1. amorphous SiO₂/HfO₂ interface modified by an oxide layer of 50 at.% B and 50 at.% Ta on a cation basis: ML-r2SCAN meta-GGA (remark: a learned potential made the glass; this method failed a lab check; the HfO2 is largely crystalline) threshold-voltage change (ΔVTH) -0.218 V
2. TiGeTe₆ (201̄) in C2/m: ML-r²SCAN+rVV10 surface energy γ 0.21 J m⁻²